# Machine-learning estimates for possibly hypothetical materials (not simulated directly)

| Formula | Theory | Work of adhesion W_adh for rigid separation [J/m^2] |
|---|---|---|
| 1L-ZrS3 supported on WSi2(110) | ML-r2SCAN+rVV10 | 1.77 |
| monolayer antimonene on Hf(10-10) | ML-r2SCAN+rVV10 | 4.50 |
| monolayer ZrNCl on Pd(100) | ML-r2SCAN+rVV10 | 0.57 |
| 1L-PtSe2 supported on Pd(110) | ML-r2SCAN+rVV10 | 1.77 |
| 1L-WSi2N4 supported on Ru(10-10) | ML-r2SCAN+rVV10 | 0.61 |
| 1L-ZrSe3 supported on Mg(0001) | ML-r2SCAN+rVV10 | 1.63 |
| 1L-GeSe supported on NiSi2(111) | ML-r2SCAN+rVV10 | 1.09 |
| 1L-PtS2 supported on Ag(100) | ML-r2SCAN+rVV10 | 0.91 |
| monolayer MoSSe (S side down) on NbS2 | ML-r2SCAN+rVV10 | 0.34 |
| 1L-GaSe supported on Ag(110) | ML-r2SCAN+rVV10 | 0.53 |
| monolayer WS2 on Ca2N | ML-r2SCAN+rVV10 | 1.41 |
| 1L-GaS supported on Rh(100) | ML-r2SCAN+rVV10 | 1.46 |